A fitted model's guesses for materials that may not exist

Within ML-DD-RSH-CAM, La on Sr's site in Sr2SnO4 (I4/mmm) (remark: further charges may be stable) is found to have a (+/0) charge transition level above the VBM of 6.02 eV.

A Te-on-F substitution (TeF) in ZnPdF6 (#148) was studied in ML-HSE06 hybrid DFT (remark: further charges may be stable), where its (+/0) charge transition level above the VBM equals 2.07 eV.